Rough figures, taken from calculations and perturbed at random

rutile (titanium(IV) oxide), V_Ti–H_i pair; approximate HSE06 (remark: sensitive to the host's soft mode; the host may rearrange around v_Ti–H_i(0); the host may rearrange around v_Ti(0)); binding energy of the complex (neutral pair from neutral constituents, > 0 is attractive) 2.35 eV
monoclinic zirconium(IV) oxide (P2_1/c), Ca_Zr–Y_Zr pair; approximate HSE06 (remark: the host may rearrange around Ca_Zr–Y_Zr(-1); the host may rearrange around Ca_Zr(0)); binding energy of the complex (Ca_Zr^{0} + Y_Zr^{-} ⇌ (Ca_Zr–Y_Zr)^{-}, > 0 is attractive) 0.29 eV
Al2O3 (R-3c), Y migration by the vacancy mechanism, corundum, on Al's site, paired with a vacancy of Al, charge -3; approximate HSE06; 3D migration barrier 2.57 eV
CaF2 (Fm-3m), Ge migration by the interstitial mechanism, fluorite-type, charge +2; approximate r2SCAN (remark: r2SCAN's barrier changed by -0.34 eV from the smaller supercell to the larger, so it may not be converged in the cell's size); 3D migration barrier 2.2 eV
wurtzite GaN (P63mc), C on N's site next to Fe on Ga's site; approximate HSE06; E(0/-) - E_VBM 2.41 eV
monoclinic hafnium(IV) oxide (P2_1/c), O_i–O_i pair; approximate HSE06; E(2+/+) - E_VBM 1.33 eV
α-quartz silicon(IV) oxide (P3_221), Al_Si–Mg_Si pair; approximate HSE06 (remark: the host may rearrange around Al_Si–Mg_Si(0); the host may rearrange around Mg_Si(0)); binding energy of the complex (neutral pair from neutral constituents, > 0 is attractive) 1.63 eV
alpha-quartz GeO2 (P3121), Si on Ge's site next to a vacancy of Ge; approximate HSE06 (remark: Si_Ge–v_Ge(0) has rearranged away from the named sites; the host may rearrange around Si_Ge–v_Ge(0); the host may rearrange around Si_Ge–v_Ge(-2); Si_Ge–v_Ge can rearrange into a lower defect); E(0/2-) - E_VBM 3.74 eV
4H-carborundum, V_C center; approximate HSE06; E(+/0) - E_VBM 1.33 eV
zinc-blende gallium monoarsenide, N_As–Sn_Ga pair; approximate HSE06; binding energy of the complex (N_As^{0} + Sn_Ga^{+} ⇌ (N_As–Sn_Ga)^{+}, > 0 is attractive) 0.08 eV
β-Si3N4 (P63/m), Mg on Si's site next to Mg on Si's site; approximate HSE06; binding energy of the complex (Mg_Si^{-} + Mg_Si^{-} ⇌ (Mg_Si–Mg_Si)^{2-}, > 0 is attractive) 0.19 eV
zircon-type hafnium(IV) silicate, B_Si–Si_Hf pair; approximate HSE06; binding energy of the complex (B_Si^{-} + Si_Hf^{-} ⇌ (B_Si–Si_Hf)^{2-}, > 0 is attractive) 0.8 eV
C (Fd-3m), Be on C's site next to O on C's site; approximate HSE06; E(0/-) - E_VBM 1.9 eV
zinc-blende ZnSe, vacancy-mediated Sc diffusion on the Zn sublattice, q = -1; approximate r2SCAN; 3D migration barrier 1.29 eV
ordered Hf0.5Zr0.5O2 (Pc), C_O–Si_Hf pair, ordered alloy structure; approximate HSE06; E_CBM - E(+/2-) 1.67 eV
alpha-tin(II) oxide (P4/nmm), Na_Sn–V_O pair; approximate HSE06; binding energy of the complex (neutral pair from neutral constituents, > 0 is attractive) 0.87 eV
GaP (F-43m), Pt migration by the interstitial mechanism, zinc-blende, charge 0; approximate HSE06; 3D migration barrier 1.09 eV
zinc-blende aluminium arsenide, vacancy-mediated Te diffusion on the As sublattice, q = +2; approximate r2SCAN (remark: The guest and the vacancy have formal charges of one sign, so they may repel, and be kept together only by the definition); 3D migration barrier 3.13 eV
fcc aluminium, vacancy-mediated vanadium diffusion on the Al sublattice; approximate r2SCAN; 3D migration barrier 1.59 eV
zinc-blende boron nitride, Ti_i migration, q = +2; approximate r2SCAN; 3D migration barrier 0.91 eV
MgO (Fm-3m), Na on Mg's site next to Na on Mg's site; approximate HSE06; binding energy of the complex (neutral pair from neutral constituents, > 0 is attractive) 0.51 eV
bixbyite scandium sesquioxide, Zr_i migration, q = +2; approximate r2SCAN; 3D migration barrier 1.47 eV
wurtzite zinc monoxide (P6_3mc), Na_Zn–V_Zn pair; approximate HSE06 (remark: a level of Na_Zn may be missing); binding energy of the complex (Na_Zn^{-} + V_Zn^{-} ⇌ (Na_Zn–V_Zn)^{2-}, > 0 is attractive) 0.35 eV
fluorite-type cobalt disilicide, vacancy-mediated P diffusion on the Si sublattice; approximate r2SCAN; 3D migration barrier 2.31 eV
beta-gallium sesquioxide (C2/m), V_Ga–V_O pair; approximate HSE06 (remark: a lower state of v_Ga–v_O(+2) may be missing; v_Ga–v_O can rearrange into a lower defect); E(2+/0) - E_VBM 1.4 eV
2H-tungsten(IV) sulfide, C_S–Mo_W pair; approximate HSE06; E(-/2-) - E_VBM 1.22 eV
2H-tungsten(IV) selenide, Cl_Se–V_W pair; approximate HSE06; E(-/2-) - E_VBM 0.94 eV
A-type lanthanum sesquioxide, N_O–N_O pair; approximate HSE06 (remark: a level of N_O–N_O may be missing); E(3+/2+) - E_VBM 2.89 eV
zinc-blende boron monoarsenide, V_B–H_i pair; approximate HSE06; E(-/2-) - E_VBM 1.35 eV
sphalerite-type cadmium(II) telluride, Ag_Cd–As_Te pair; approximate HSE06 (remark: the host may rearrange around Ag_Cd–As_Te(0)); E_CBM - E(0/-) 0.17 eV
tetragonal rutile tin(IV) oxide, Al_Sn–Al_Sn pair; approximate HSE06; E(0/-) - E_VBM 0.54 eV
bixbyite diindium trioxide (Ia-3), Zr_In–V_In pair; approximate HSE06 (remark: Zr_In–v_In(+2) can rearrange into a lower defect; the host may rearrange around Zr_In–v_In(+2); the host may rearrange around Zr_In–v_In(+1)); E(2+/+) - E_VBM 0.42 eV